compound & space group & theory & DFT+SOC formation energy [eV atom⁻¹] \\
\hline
Sc2VPd9 & P4/mmm & ML-DFT (r2SCAN) & -0.68 \\
rhombohedral Ga$_{3}$N$_{8}$Sr$_{9}$Ta$_{9}$ & R3 & ML-r2SCAN+rVV10 & -0.87 \\
hexagonal Ca$_{5}$Pd$_{6}$Pt$_{6}$Zn$_{9}$ & P6/mmm & ML-DFT (r2SCAN) & -0.69 \\
cubic AlMn$_{2}$Te$_{4}$ & Fd-3m & ML-r2SCAN+rVV10 & -0.48 \\